# Approximate values from a learned model for known or invented materials

(001) Zr2Al6Zn3Se5S11 surface (Cm), from the bulk band edges by ML-r2SCAN → ionization potential 6.2 eV
(112) LaTiGe surface (I4/mmm) by ML-RPBE → ΔE_CO* (RPBE) -2.0 eV